Estimates, from a fitted model

For each compound: ML-estimated band gap E_g [eV]; ML-estimated linear expansion coefficient [10⁻⁶ K⁻¹]
HfTiSe4 = 0.31 14
Te0.05WSe1.95 = 1.55 8
Cu2BiH4S3CBr = 1.84 18
Si0.95Ge0.05C = 2.82 2.5
Br3MoNd3O6 = 2.88 14
C3Zn4 = 1.57 12
ErO3Si = 6.48 5.6
Ta1.98PdW0.02S6 = 0.82 12
Na2Zn(SiSe3)2 = 2.96 17
Na2ReI4.8Cl1.2 = 1.52 30
Br5ClCs2Sn = 3.20 40
Mg0.14Mn0.86GeN2 = 2.77 4.8
Ag2CdSiSeS3 = 2.47 6.8
AgIn0.9Ga0.1Se2 = 1.34 5.5
Na0.9Li0.1NbO3 = 3.47 12
KNdS4Si = 3.51 18
AlSe3 = 1.73 19
Ce2VNiO6 = 0.87 12
S9Si4Tl2 = 3.04 15
Pb0.99Fe0.01Te0.6Se0.35S0.05 = 0.29 20
O8RbS2Sb = 4.62 24
SbSe0.2S0.8I = 1.80 24
Au2S0.96O0.04 = 2.23 9
Ba3Cu9Ir2O16 = 0.73 12